Approximate values from a learned model for real and hypothetical materials (not first-principles results)

With ML-r2SCAN, we obtain for AuIn₁₁MgBa₃ [P1, #1] a K0 of 39.7 GPa.

With ML-r2SCAN, we obtain for Ga₂W [P6₃/mmc, #194] a K0 of 166 GPa.

With ML-r2SCAN+rVV10 with HSE06 band edges, we obtain for interstitial S in Ba4SeS3 [R3m] (remark: further charges may be stable) a (0/1+) thermodynamic transition level above the valence band edge of 0.39 eV.

With ML-r2SCAN with HSE06 band edges, we obtain for O on N's site in Ca9Al7Mo3N17 [Pmc21] (remark: further charges may be stable) a (0/1+) thermodynamic transition level above the valence band edge of 1.18 eV.

Calculations on InSrO₃ [Pm3̄m, #221] with ML-r2SCAN+rVV10 yield an estimated bandgap energy of 0.00 eV.

Calculations on the (001) surface of Ca6La2Sn3Te4S [Cm] with ML-r2SCAN+rVV10 yield an E_surf of 0.64 J/m2.

With ML-r2SCAN+U, we obtain for double perovskite Cs₂AsAgBr₆ an electron band mass of 0.242 m0.

Calculations on largely disordered La on amorphous ZrO2 with ML-r2SCAN (remark: a learned potential made the glass; this method failed a lab check) yield an effective work function of 3.56 eV.

Calculations on MgB₂O₄ [Pna2₁, #33] with ML-r2SCAN yield a K0 of 172 GPa.

Calculations on a dilute V solute in Ta [Im-3m] with ML-r2SCAN yield a ΔH_sol (elemental solute reference) of 0.31 eV.

With ML-r2SCAN, we obtain for V₂Dy₂La₂O [I4/mmm, #139] an enthalpy of formation of -0.83 eV per atom.

With ML-r2SCAN, we obtain for Ca3WO6 [Pn-3m] (at 300 K) a lattice contribution to thermal conductivity in the isotopically pure limit of 4.4 W/m-K.

Calculations on Al₂Ti₃O₂La₄ [R3̄m, #166] with ML-r2SCAN yield an estimated bandgap energy of 0.00 eV.

Calculations on IrNa₂H₇ [C2/c, #15] with ML-r2SCAN+rVV10 yield an enthalpy of formation of -0.33 eV per atom.

Calculations on SiO₂/HfO₂ (amorphous, oxide dipole layer with Ta/W = 75/25) with ML-r2SCAN (remark: a learned potential made the glass; this method failed a lab check; the HfO2 is largely crystalline) yield a threshold-voltage change (ΔVTH) of -0.226 V.

Calculations on AlScAc₂O₆ [P2₁/c, #14] (temperature: 300) with ML-r2SCAN yield an average lattice thermal conductivity κL at 300 K without isotope scattering (Boltzmann transport equation, r2SCAN) of 4.4 W/m-K.

Calculations on an Er₅Si₄(100) slab [P2₁/c, #14] with an ML model of the study of adsorption in HSE06 (starting from r2SCAN's structures) yield an Ead of H using HSE06 of -0.70 eV.

Calculations on a Hf₅Zr₆AlH₂C₆(102) slab [Amm2, #38] with ML-r2SCAN yield an E_vac − EF of 3.61 eV.

With an ML model of a dielectric-dependent hybrid + spin-orbit coupling, we obtain for SrZr0.5Ti0.5O3/Ba0.5Pb0.5Sn0.25Ti0.75O3 on LaScO3(001) (remark: this method failed a lab check) a band offset CBM(second layer) − CBM(first layer) of -0.98 eV.

Calculations on the (010) surface of P2O5 [Fdd2] with ML-r2SCAN+rVV10 yield an IP of 9.88 eV.

Calculations on the Hf_Ta + Ta_Hf antisite pair in Hf₂Ta [P222₁, #17] (charge: 0) with ML-r2SCAN yield a close anti-site pair energy of 0.20 eV.

Calculations on Bi(0001) on Ta3N5(011) (pseudobrookite structure) with ML-r2SCAN+rVV10 with HSE06 band edges yield an electron Schottky barrier of 0.05 eV.

Calculations on ordered Mo₀.₂₅W₀.₇₅O₃ [P6₃mc, #186] (temp. 300 K) with ML-r2SCAN yield a lattice contribution to thermal conductivity in the isotopically pure limit of 3.5 W/m-K.

With ML-r2SCAN, we obtain for Hg₇Au₃V [R3̄c, #167] a K0 of 65 GPa.